F3Al12Rh [Pm-3] by ML-r²SCAN => bulk modulus B$_{0}$ 97 GPa
Sc$_{6}$CuS$_{8}$ [Fm$\bar{3}$m] by ML-r²SCAN => bulk modulus B$_{0}$ 90 GPa